Surrogate-model predictions

surrogate HSE06 predicts that the Li_i-Mn_i pair in monoclinic HfO2 (remark: shallow levels aren't counted) has a ε(-1/-2) measured down from the conduction band edge of 0.08 eV.

surrogate HSE06 predicts that Ti at a site normally held by Ga and Sc at a site normally held by Ga on neighbouring sites in beta-Ga2O3 (C2/m) (remark: shallow levels aren't counted) has a transition level below conduction band (+1/0) of 0.6 eV.

estimated DFT-HSE06 gives Li on Al's site next to interstitial vanadium (V, which isn't a vacancy) in theta-Al2O3 (C2/m) (remark: shallow levels aren't counted) a donor ionization energy (+/0) of 5.67 eV.

surrogate HSE06 predicts that Al on Si's site next to Se on O's site in α-quartz SiO2 (remark: shallow levels aren't counted) has a transition level below conduction band (0/-1) of 4.55 eV.